## Ta5Mo in C2/m
ML-r²SCAN results
C44: 70.3 GPa

## NaAg₃Ru₂O₆ in C2/m, at 300 K
ML-r²SCAN results
κL,c: 13.5 W/(m K)

## Ni₁₃Zn₃ in Amm2
ML-r²SCAN results
crystal density: 9.1 g/cm³

## interface of In₀.₃₇₅Ga₀.₆₂₅As₀.₁₂₅Sb₀.₈₇₅ with In₀.₈₁₂₅Al₀.₁₈₇₅As₀.₇₅Sb₀.₂₅, pseudomorphic on GaSb(001)
ML-HSE06 with spin–orbit coupling results
estimated band gap of In₀.₈₁₂₅Al₀.₁₈₇₅As₀.₇₅Sb₀.₂₅: 0.404 eV

## PrAl₃O₆ in C2/c
ML-r²SCAN results
αh: 5.7

## Y₂AgSn in Fm-3m
ML-r²SCAN results
imaginary part of the interband dielectric function at 1.5 eV: 21.6

## C₄H₁₄Cl₂NO₈Nd in P2₁
ML-r2SCAN+rVV10 shifted to the HSE06 gap results
optical absorption edge at 10 μm⁻¹ (direct transitions only): 7.15 eV

## rhombohedral NaInS₂(10-14)/tetragonal CuInSe₂(103) junction
ML-r2SCAN+rVV10 results
interfacial dipole: -1.19 eV

## Ca2AlGe2 in C2/m
ML-r²SCAN results
hyperbolic window width: 0.000 eV

## In(TeO₃)Cl in P2₁/c
ML-HSE06 results
estimated direct gap Eg^dir: 4.68 eV

## Li₃(NO₃)₂ in P-1
ML-r2SCAN+rVV10 results
hole density-of-states effective mass: 11.2 mₑ

## SrEr₂Ti₄B₂O₁₅ in P1
ML-r²SCAN results
E: 177 GPa